About these data: all values are estimated by a machine-learned model of the named method and are neither calculated nor measured. Some random noise has been added.

At the ML-estimated HSE06 level, the binding energy for the Zr interstitial and the Zn interstitial side by side in SiGe (F-43m) (remark: all defects neutral) is 1.25 eV.
The table lists the ML-estimated HSE06 neutral-state binding energy for the first-neighbour pair formed by an interstitial W atom and interstitial Au in Si as 0.81 eV.
The ML-estimated HSE06 prediction for the pair binding energy (energy of the isolated neutral defects minus that of the neutral pair) of Br on the Ge sublattice in the first coordination shell of the V_Ge defect in SiGe (F-43m) is 2.5 eV.
ML-estimated HSE06 | the S3V cluster in silicon after capturing a single Pt interstitial (remark: all defects neutral) | interstitial trapping energy | 1.5 eV
The ML-estimated HSE06 data give the neutral-pair binding energy for an interstitial Li atom with one Ta atom in place of a host Ge atom as its nearest neighbour in SiGe (F-43m) as 0.86 eV.
Checked the ML-estimated HSE06 full dissociation energy (cost of separating the cluster into a vacancy and individual dopants, all neutral) for the vacancy-centred Sn2Mg2V cluster in Ge (Fd-3m) and got 3.8 eV.
System: Ti at an interstitial site trapped by the Bi4V complex in germanium; functional: ML-estimated HSE06; interstitial trapping energy (energy before capture minus energy after, neutral charge states throughout): about 1.1 eV.
